Estimated by a model fitted to DFT

crystal  symmetry  case  method  remark  transition level above valence band (-1/-2) [eV]
ZnGaInO₄  P2/m, #10  Na–vacancy defect pair (Na(Ga)–V(In)), compositionally ordered alloy  ML-HSE06 hybrid DFT  shallow levels aren't counted  1.52